A fitted model's guesses for known or invented materials (not calculations):

With ML-r²SCAN, we obtain for Na₂O₄Re (space group Fd-3m) an energy of formation of -1.85 eV per atom.

Calculations on a neutral O vacancy (V_O) in Ca₃Ni₂O₅ (space group Immm) (O-rich) with ML-r²SCAN yield a defect formation energy of 3.97 eV.

Calculations on CuGe₂In₂N₅ (space group P2₁) with ML-r²SCAN yield a bulk modulus of 158 GPa.

With ML-r2SCAN+rVV10 with HSE06 band edges, we obtain for the cubic hafnium oxide (111)/hexagonal molybdenum diselenide (0001) interface a valence offset (film less substrate) of -2.38 eV.

Calculations on Co₂ScSeZr₂ (space group Pmc2₁) with ML-HSE yield a predicted band gap of 0.00 eV.

With ML-r2SCAN+rVV10, we obtain for Ba₂MgSe₃ (space group P-3m1) a mean electron mass of 0.49 electron masses.

Calculations on La₂O₃ (space group P-3m1) with ML-r2SCAN, with HSE06's ε∞ yield a static permittivity of 26.1.

Calculations on Co₃NiSi₄ (space group R3) with ML-r²SCAN yield an energy of formation of -0.47 eV per atom.

With ML-r²SCAN, we obtain for DyErHoO₆Y (space group Ibca) a bulk modulus of 157 GPa.

With ML-r²SCAN, we obtain for CuSn₂Ta (space group P4/nmm) a shear modulus of 45.7 GPa.

With ML-r2SCAN+U, we obtain for a neutral Ta vacancy (V_Ta) in NiO₄Ta (space group Cmmm) (Ta-rich) a defect formation energy of 14.32 eV.

Calculations on Ru₂Se₂Y₇ (space group Imm2) with ML-HSE yield a predicted band gap of 0.00 eV.